Machine-learning estimates, not calculations

* P6/mmm BaAg5(10-10) on Fm-3m CdO(100): ML-r2SCAN+rVV10 (remark: this method failed a lab check: work of separation) work of separation 1.26 J/m²
* Pna2_1 ZnSiN2(010)/Pmc2_1 InGaN2(010) [wurtzite (10-10)] junction: ML-r2SCAN+rVV10 work of separation 2.14 J/m²
* P6_3/mmc Be(0001)/Pm-3m HfIr3(111) junction: ML-r2SCAN+rVV10 work of separation 4.68 J/m²
* P6322 Ni3N(11-21) on I-42m Ag2BaGeS4(110): ML-r2SCAN+rVV10 (remark: this method failed a lab check: work of separation) work of separation 1.74 J/m²
* Pm-3m SmRh(110)/Pm-3m Ca3SnO(110) junction: ML-r2SCAN+rVV10 (remark: this method failed a lab check: work of separation) work of separation 1.34 J/m²
* Pm-3m TbZn(110)/P6_3mc PbI2(0001) junction: ML-r2SCAN+rVV10 (remark: this method failed a lab check: work of separation) work of separation 1 J/m²
* Pnma NiSi(001) on R-3m PtCoO2(01-12): ML-r2SCAN+rVV10 work of separation 2.51 J/m²
* P6_3/mmc ScTe(10-13)/Pnma IrSi(010) junction: ML-r2SCAN+rVV10 work of separation 2.68 J/m²
* P63/mmc PtSb(10-10) on P63/mcm Zr5Ge3(10-10): ML-r2SCAN+rVV10 work of separation 2.91 J/m²
* Pmmn Cu3Sn(001)/Pnma IrGe(011) junction: ML-r2SCAN+rVV10 work of separation 2.28 J/m²
* P63/mcm Hf5Ge3(0001) on P63mc ZnS(0001)A: ML-r2SCAN+rVV10 (remark: this method failed a lab check: work of separation) work of separation 2.44 J/m²
* Im-3m Na(110)/P2_1 HfZrO4(001) [ferroelectric hafnia (100)] junction: ML-r2SCAN+rVV10 (remark: this method failed a lab check: work of separation) work of separation 0.97 J/m²
* P-6m2 NbN(10-11)/Pm-3m LaPd3(111) junction: ML-r2SCAN+rVV10 work of separation 2.83 J/m²
* P6_3/mmc Na3Sb(0001)/P-3m1 MgCl2(0001) junction: ML-r2SCAN+rVV10 work of separation 0.23 J/m²
* Cu(001)/Ta2O5(110): ML-r2SCAN+rVV10 (remark: this method failed a lab check: a work of adhesion's change between two substrates) work of separation 1.09 J/m²
* Pnma Sr2Ge(010)/P-3m1 HfS2(0001) junction: ML-r2SCAN+rVV10 work of separation 1.06 J/m²
* I-43m Pd16S7(110)/Pm-3m Cu3Au(110) junction: ML-r2SCAN+rVV10 work of separation 3.03 J/m²
* R-3m Bi(01-12) on I4/mcm Zr2Ni(110): ML-r2SCAN+rVV10 work of separation 2.46 J/m²
* Pm-3m LaSn3(100)/Im-3m Li(100) junction: ML-r2SCAN+rVV10 work of separation 1.92 J/m²
* Im-3m Ta(100) on R-3c LaAlO3(01-12): ML-r2SCAN+rVV10 (remark: this method failed a lab check: work of separation) work of separation 1.77 J/m²
* Pm-3m RbGeI3(110) on F-43m CuI(110): ML-r2SCAN+rVV10 work of separation 0.24 J/m²
* Pm-3m LaPd3(100) on Pnma Sb2Se3(101): ML-r2SCAN+rVV10 (remark: this method failed a lab check: work of separation) work of separation 1.85 J/m²
* Fm-3m Co2FeAl(110) on I4/mmm Rb2HgO2(001): ML-r2SCAN+rVV10 (remark: this method failed a lab check: work of separation) work of separation 0.33 J/m²
* Pm-3m Cu3Au(110)/Im-3m Mo(100) junction: ML-r2SCAN+rVV10 work of separation 4.01 J/m²